K2RbH2IO6·4H2O (P-1) by ML-r2SCAN+rVV10 → modulus of elasticity in shear 11 GPa
RbLiUTe3 (Cmcm) by ML-r2SCAN+rVV10 → modulus of elasticity in shear 13 GPa